crystal	space group	system	method	remark	result
LaTe/4H-SiC(0001)	-	-	ML-r2SCAN	-	interface energy 1.96 J/m²
trigonal Tl2BaSe2(10-10) slab	No. 164	-	ML-r2SCAN	-	surface energy 0.26 J/m²
Y(0001)/LiCl(001)	-	-	ML-r2SCAN+rVV10	this method failed a lab check	work of separation 0.46 J/m²
orthorhombic Li2CdSnS4(201) slab	No. 20	-	ML-RPBE	-	adsorption energy of H by RPBE 0.35 eV
TaCr2/InGaP2(001)	-	-	ML-r2SCAN	-	interface energy 0.49 J/m²
tetragonal YIrSi3	No. 107	-	ML-r2SCAN	-	shear modulus 63 GPa
tetragonal InSi(110) slab	No. 123	-	ML-r2SCAN+rVV10	-	work function 4.18 eV
orthorhombic Cd2Si2S5O5	No. 62	-	ML-r2SCAN	-	mean lattice thermal conductivity with one isotope of each element at 300 K by the Boltzmann equation in r2SCAN 1.33 W/(m K)
P42/nmc HfO2(001) on Pcca BiGaO3(010), fit 3	-	-	ML-r2SCAN+rVV10 with HSE06 band edges	-	valence offset (film less substrate) -3.22 eV
tetragonal Ti2NaSi(101) slab	No. 86	-	ML-PBEsol	-	work function 3.09 eV
TaMoO	C2	-	ML-r2SCAN	-	energy of formation -1.38 eV per atom
orthorhombic YLuO3	No. 73	native Y interstitial (Y_i)	ML-r2SCAN with HSE06 band edges	further charges may be stable	transition level above valence band (+1/0) 4.83 eV
orthorhombic Ba3AlP3(100) slab	No. 62	from the bulk band edges	ML-r2SCAN+rVV10	-	ionization potential 2.80 eV
orthorhombic ordered In0.2Al0.8Sb(511) slab	No. 36	-	ML-r2SCAN	-	ionization potential 5.06 eV
ZnS0.0625Se0.9375/Al0.875Ga0.125P on GaAs(001)	-	-	ML-HSE06 + SOC	this method failed a lab check	hole barrier from the first layer into the second -0.16 eV
tetragonal Sr2AlSbO6	No. 87	-	ML-r2SCAN	-	estimated band gap 3.21 eV
orthorhombic ordered InI0.5Br2.5	No. 43	-	ML-r2SCAN	-	electronic permittivity by r2SCAN 3.73
tetragonal Ti2Os4SnGa	No. 141	-	ML-HSE06	-	estimated band gap 0.00 eV
PbTiO3/CaZrO3 heterojunction on a (001) BaTiO3 substrate	-	-	an ML model of a dielectric-dependent hybrid + SOC	this method failed a lab check	hole barrier from the first layer into the second 1.54 eV
S3Sn(CO3)4	R32	-	ML-r2SCAN	-	estimated band gap 3.92 eV
Bi(0001)/Li3PO4(110)	-	-	ML-r2SCAN+rVV10 with HSE06 band edges	-	electron barrier 5.10 eV
amorphous SiO2/HfO2 interface modified by an oxide layer of 75 at.% Ti and 25 at.% La on a cation basis	-	-	ML-r2SCAN	a learned potential made the glass; this method failed a lab check; the HfO2 is largely crystalline	threshold shift -0.219 V
rhombohedral Y2SnS4	No. 166	-	ML-r2SCAN+rVV10	-	mean electron mass 0.70 electron masses
Rh(001) on WO3(−101) (monoclinic tungsten trioxide structure)	-	-	ML-r2SCAN+rVV10 with HSE06 band edges	-	electron barrier 0.06 eV